Output of a DFT surrogate for real and hypothetical materials (not simulated directly)

F-43m CdSe(110) on P63/mmc InSe(0001) by ML-r2SCAN+rVV10 with HSE06 band edges → valence-band offset (film minus the substrate) -0.30 eV
Ba3SiO5 (112)/CrN (100) heterointerface by ML-r2SCAN+rVV10 with HSE06 band edges → valence-band offset (film minus the substrate) -0.40 eV
CaSO4 (100)/ZnSiO3 (110) heterointerface by ML-r2SCAN+rVV10 with HSE06 band edges → valence-band offset (film minus the substrate) -0.13 eV
BeS (110)/Cu3VSe4 (110) heterointerface by ML-r2SCAN+rVV10 with HSE06 band edges → valence-band offset (film minus the substrate) -1.79 eV
Fm-3m CaTe(100) on Fm-3m SrS(100) by ML-r2SCAN+rVV10 with HSE06 band edges → valence-band offset (film minus the substrate) 1.35 eV
ZrSiO4 (110)/cubic C (110) heterointerface by ML-r2SCAN+rVV10 with HSE06 band edges → valence-band offset (film minus the substrate) -2.87 eV
Pnnm FeP2(010) on I4/mmm Ca4Bi2O(001) by ML-r2SCAN+rVV10 with HSE06 band edges → valence-band offset (film minus the substrate) -1.22 eV
Rb2Se (110)/SrO2 (001) heterointerface by ML-r2SCAN+rVV10 with HSE06 band edges → valence-band offset (film minus the substrate) 1.50 eV
Li2Te (111)/BaSnO3 (110) heterointerface by ML-r2SCAN+rVV10 with HSE06 band edges → valence-band offset (film minus the substrate) 2.54 eV
ZnGa2O4 (100)/SrZn2As2 (0001) heterointerface by ML-r2SCAN+rVV10 with HSE06 band edges → valence-band offset (film minus the substrate) -3.63 eV
TlF (001)/MoSe2 (0001) heterointerface by ML-r2SCAN+rVV10 with HSE06 band edges → valence-band offset (film minus the substrate) -1.01 eV
P-3m1 SrMg2Sb2(10-11) on P-3m1 CaZn2P2(0001) by ML-r2SCAN+rVV10 with HSE06 band edges → valence-band offset (film minus the substrate) 0.09 eV